Ti2Al3In3Pd8Au in P-3m1 by ML-r2SCAN → N(EF) with SOC 0.502 per eV per atom
Ba₂YF₇ in No. 15, yttrium-site palladium by ML-r²SCAN, against HSE06's band edges → ionization energy of the deepest defect level, measured from the nearer band edge 4.04 eV